Machine-learning estimates, not calculations

ZrN (100) (Fm3̄m) covered by YCu₅ (101̄0) (P6/mmm)
functional: ML-estimated r2SCAN+rVV10
W_sep: 2.4 J m-2

C (111) (Fd3̄m) covered by Rh (110) (Fm3̄m)
functional: ML-estimated r2SCAN+rVV10
remark: this method failed a lab check: work of separation
W_sep: 4.7 J m-2

Sn-terminated 211 MAX-type Zr₂SnC (0001) with a Zr (0001) overlayer
functional: ML-estimated r2SCAN+rVV10
remark: this method has passed no lab check, and failed one on pairs that react
W_sep: 3.5 J m-2

Fddd RuGa2(010) on P42/mnm TiO2(100)
functional: ML-estimated r2SCAN+rVV10
W_sep: 0.8 J m-2

ζ-Fe2N-type W₂C (111) with a Ti (0001) overlayer
functional: ML-estimated r2SCAN+rVV10
remark: this method has passed no lab check, and failed one on pairs that react
W_sep: 5.1 J m-2

P-3m1 Ag2F(10-10) on P6/mmm LaGa2(10-11)
functional: ML-estimated r2SCAN+rVV10
W_sep: 2.5 J m-2

SrSn₂As₂ (0001) (R3̄m) covered by Nb₃Ge (100) (Pm3̄n)
functional: ML-estimated r2SCAN+rVV10
W_sep: 2.1 J m-2

HoTl (111) (Pm3̄m) covered by PdCu₃ (110) (Pm3̄m)
functional: ML-estimated r2SCAN+rVV10
W_sep: 3.1 J m-2